Estimates for ideal, clean interfaces

compound	theory	remark	result
MoSi2(101) covered by Ce(001)	ML-r2SCAN+rVV10	this method has passed no lab check, and failed one on pairs that react	reversible work per unit area to separate the interface into two free surfaces 3.28 J/m²
HfO2(011) (Pbca) deposited on monoclinic HfS3(001)	ML-r2SCAN+rVV10	-	work per unit area to separate the interface into two free surfaces 0.44 J/m²
cubic GaP(110) deposited on orthorhombic Ca3SiO(001)	ML-r2SCAN+rVV10	-	work per unit area to separate the interface into two free surfaces 1.29 J/m²
tetragonal CuAu(110) deposited on cubic Ge(100)	ML-r2SCAN+rVV10	this method failed a lab check: work of separation	work per unit area to separate the interface into two free surfaces 2.46 J/m²
orthorhombic CaAg(001) deposited on hexagonal Hf(10-10)	ML-r2SCAN+rVV10	-	work per unit area to separate the interface into two free surfaces 2.1 J/m²
hexagonal Zn(0001) deposited on trigonal MgAl2C2(0001)	ML-r2SCAN+rVV10	this method failed a lab check: work of separation	work per unit area to separate the interface into two free surfaces 1.2 J/m²
trigonal CaO2H2(0001) deposited on orthorhombic PdF4(100)	ML-r2SCAN+rVV10	-	work per unit area to separate the interface into two free surfaces 1.03 J/m²
rhombohedral Ni3S2(01-12) deposited on hexagonal LaCu2(10-11)	ML-r2SCAN+rVV10	-	work per unit area to separate the interface into two free surfaces 2.79 J/m²
monoclinic YTaO4(001) deposited on corundum-type Cr2O3(01-12)	ML-r2SCAN+rVV10	-	work per unit area to separate the interface into two free surfaces 2.38 J/m²
face-centered cubic Pd(111) deposited on tetragonal Nb3Si2(100)	ML-r2SCAN+rVV10	-	work per unit area to separate the interface into two free surfaces 4.49 J/m²
P42/nmc HfO2(001) on Pm-3m RbCaF3(110)	ML-r2SCAN+rVV10	-	work per unit area to separate the interface into two free surfaces 1.27 J/m²
face-centered cubic Pb(100) deposited on rhombohedral TlBiS2(0001)	ML-r2SCAN+rVV10	this method failed a lab check: work of separation	work per unit area to separate the interface into two free surfaces 0.38 J/m²
I4/mmm Gd2BiO2(101) on I4/mmm TiGa3(001)	ML-r2SCAN+rVV10	-	work per unit area to separate the interface into two free surfaces 1.71 J/m²
rock-salt ThGe(100) deposited on cubic LuMg(100)	ML-r2SCAN+rVV10	-	work per unit area to separate the interface into two free surfaces 2.19 J/m²
tetragonal Ta2Ni(101) deposited on zircon-type CaCrO4(101)	ML-r2SCAN+rVV10	this method failed a lab check: work of separation	work per unit area to separate the interface into two free surfaces 3.04 J/m²
cubic NbO(100) deposited on cubic Pd13Te3(100)	ML-r2SCAN+rVV10	-	work per unit area to separate the interface into two free surfaces 3.33 J/m²
cubic NaCl(100) deposited on rhombohedral NdAlO3(01-12)	ML-r2SCAN+rVV10	-	work per unit area to separate the interface into two free surfaces 0.68 J/m²
orthorhombic LaYO3(110) deposited on loellingite FeAs2(010)	ML-r2SCAN+rVV10	-	work per unit area to separate the interface into two free surfaces 0.92 J/m²
TaN(10-10) (P-6m2) deposited on cubic SrO(100)	ML-r2SCAN+rVV10	this method failed a lab check: work of separation	work per unit area to separate the interface into two free surfaces 0.73 J/m²
cubic NiAl(110) deposited on layered hexagonal MgMoN2(0001)	ML-r2SCAN+rVV10	this method failed a lab check: work of separation	work per unit area to separate the interface into two free surfaces 2 J/m²
hexagonal Pd2Ge(10-10) deposited on monoclinic Nb2Se(001)	ML-r2SCAN+rVV10	-	work per unit area to separate the interface into two free surfaces 1.74 J/m²
hexagonal Mg(0001) deposited on cubic YPt3(110)	ML-r2SCAN+rVV10	-	work per unit area to separate the interface into two free surfaces 3.74 J/m²
cubic TaIr3(111) deposited on monoclinic MoTe2(001)	ML-r2SCAN+rVV10	-	work per unit area to separate the interface into two free surfaces 1.6 J/m²
cubic CuBr(110) deposited on cubic ZnGa2O4(100)	ML-r2SCAN+rVV10	-	work per unit area to separate the interface into two free surfaces 1.08 J/m²